Rough figures, taken from calculations and perturbed at random

With approximate HSE06, we obtain for a pair made of substitutional nitrogen on the oxygen site and substitutional nitrogen on the oxygen site in monoclinic HfO<sub>2</sub> an E<sub>CBM</sub> - E(2-/1+) of 3.07 eV.
With approximate HSE06, we obtain for a pair made of substitutional chlorine on the oxygen site and substitutional strontium on the zirconium site in monoclinic ZrO<sub>2</sub> (remark: the host may rearrange around Sr_Zr(0)) a pair binding energy (> 0 is attractive) for neutral pair from neutral constituents of 4.03 eV.
With approximate HSE06, we obtain for a pair made of substitutional beryllium on the gallium site and a fluorine interstitial defect in wurtzite GaN [P6<sub>3</sub>mc] (remark: Be_Ga–F_i(+1) can rearrange into a lower defect; Be_Ga–F_i can rearrange into a lower defect; F_i can rearrange into a lower defect) a pair binding energy (> 0 is attractive) for Be<sub>Ga</sub><sup>0</sup> + F<sub>i</sub><sup>1+</sup> ⇌ (Be<sub>Ga</sub>-F<sub>i</sub>)<sup>1+</sup> of 1.84 eV.
Calculations on Li migration by the interstitial mechanism in HfZrO4 [Pc] (ordered ferroelectric, charge +1) with approximate r²SCAN yield a migration energy along [1 0 0] of 1.22 eV.